Please note that all values here are machine-learned estimates of the indicated method's results, not actual calculations or measurements. Some random noise has been added.

When N on the O sublattice with Hf at an interstitial site as its nearest neighbour in monoclinic HfO2 is treated with ML-HSE06, the defect-pair binding energy (all species neutral, positive for attraction) is about 4.29 eV.
ML-HSE06 puts the neutral-state binding energy for the nearest-neighbour configuration of one N atom adsorbed on the sheet and substitutional Si on the Se site in monolayer WSe2 at 2.7 eV.
For the defect binding energy (pair and separate parts all uncharged, positive means bound) of Zn occupying one Si site directly beside Bi substituting for Si in Si, ML-HSE06 yields 1.5 eV.
The predicted pair binding energy (energy of the isolated neutral defects minus that of the neutral pair) for F substituting for S directly beside the Al interstitial in zinc-blende ZnS, using ML-HSE06, is 2.6 eV.
System: a complex of a vacancy left by a missing Ga atom and the Au interstitial at nearest-neighbour separation in wurtzite GaN; functional: ML-HSE06; binding energy (drop in energy from two distant neutral defects to one neutral pair): about 6.0 eV.
Evaluating the best-site segregation energy for interstitial Ta sitting between the amorphous TiZrO4 film and the Ge(001) surface (remark: an idealized interface; a learned potential made the glass) with ML-r2SCAN gives -6.43 eV.
For a system consisting of Si (Fd-3m) containing interstitial Pd attached to a complex of one vacancy and two P on adjoining lattice sites, the ML-HSE06 trap binding energy (last interstitial only, all species neutral, positive if trapped) is 3.64 eV.
The ML-r2SCAN+rVV10 prediction for the relaxed film-substrate work of separation of a film of Cu(001) on V2C(111) (ζ-Fe2N structure) with 1.1e15 Cl atoms per square centimetre at the interface (remark: this method has passed no lab check, and failed one on pairs that react) is 0.76 J/m2.
Turning to a single P atom replacing Si at the plane of contact between Pt7Cu and SiGe(110) (remark: an idealized interface), the ML-r2SCAN interfacial segregation energy (energy at the preferred interface site, taking the semiconductor interior as zero) amounts to -1.4 eV.
If ML-r2SCAN+rVV10 is used for the W(110)/Nb2O5(111) (B-type pentoxide structure) junction incorporating 6.9e14 atoms/cm² of F (remark: this method failed a lab check: a work of adhesion's change between two substrates), the resulting work of separation is 0.89 J/m2.
The predicted segregation energy (final minus initial energy as the dopant leaves the semiconductor interior for the best interface site) for an interface between Zr2Si and SiGe(110) containing Be at a site normally held by Si (remark: an idealized interface), using ML-r2SCAN, is -1.3 eV.
The ML-HSE06 defect-defect binding energy for the 1NN complex of one vanadium atom in place of a host Si atom with the P_Si substitutional defect in ZrSiO4 (remark: all defects neutral) is 0.72 eV.
The ML-r2SCAN+rVV10 value of the film-substrate work of separation (including relaxation, with the impurity remaining on the surface where it is more stable) for Pd(111) deposited over O at a coverage of 0.56 ML on delafossite-type PdCoO2(01-12) (remark: this method has passed no lab check, and failed one on pairs that react) is about 1.6 J/m2.
